ML estimates for real and hypothetical materials (not calculations).

When a (112̄2) slab of Ca₄GaGe₄ in P321, no. 150 is calculated with ML-r2SCAN, the work function is 3.50 eV.
When a (111) slab of Al₇Ge₂BiO₁₅ in P1̄, no. 2 is calculated with ML-r2SCAN, the ionization energy is 5.88 eV.
We ran an ML model of a dielectric-dependent hybrid + spin-orbit coupling on the Y₀.₅Bi₀.₅ScO₃–LaScO₃ heterointerface, strained to LaGaO₃ (001) (remark: this method failed a lab check) and found that its electron barrier from the first layer into the second is 1.07 eV.
We ran ML-r2SCAN on S₅Be₃ in P6₃/mcm, no. 193 and found that its mean linear thermal expansion at 300 K is 8.1 ppm/K.
We ran ML-r2SCAN on Sr2AlSbO6 in Fm-3m (temperature: 300) and found that its mean lattice thermal conductivity with one isotope of each element at 300 K by the Boltzmann equation in r2SCAN is 8.6 W/(m K).
When NiFe₂(VO₄)₂ in P2₁, no. 4 is calculated with ML-r2SCAN+U, the mean electron mass is 12.6 m_e.
When AlGaN₂(0001̄) covered by Cu₂As is calculated with ML-r2SCAN with HSE06 band edges (remark: this method failed a lab check), the electron barrier is 2.82 eV.
When 1L-MoS₂/NiTe₂ is calculated with ML-r2SCAN+rVV10, the unrelaxed work of separation is 0.30 J/m².
When Pb(001) on top of V-terminated cubic perovskite-structured SrVO₃(001) is calculated with ML-r2SCAN+rVV10 (remark: this method failed a lab check), the work of separation is 0.60 J/m².
We ran ML-r2SCAN+rVV10 on RbTeS₃ in P1̄, no. 2 (remark: without LO-TO splitting) and found that its top optical phonon is 455 cm-1.
We ran an ML model of a learned potential on amorphous Sb57Al29Mg10Sc4 oxide and found that its density is 4.12 g/cm³.
We ran ML-r2SCAN with HSE06's shift on amorphous Si65Ca27Mo8 oxide (remark: a learned potential made the glass; this method failed a lab check) and found that its predicted Tauc gap is 4.68 eV.
When MgSiN2 in P2/m is calculated with ML-r2SCAN, the hole mass is 1.35 m_e.
We ran ML-r2SCAN+rVV10 on amorphous Ca37Al36Si27 oxide (remark: a learned potential made the glass) and found that its Young's modulus is 83 GPa.
When YNi₃Al₂ in P6/mmm, no. 191 is calculated with ML-r2SCAN, the energy of formation is -0.59 eV/atom.
When Ca₀.₆Zr₀.₄O₁.₀₂N₀.₂₅ on a 4H-SiC substrate is calculated with ML-r2SCAN with hybrid band edges (remark: a learned potential made the glass; this method failed a lab check), the electron barrier is -0.19 eV.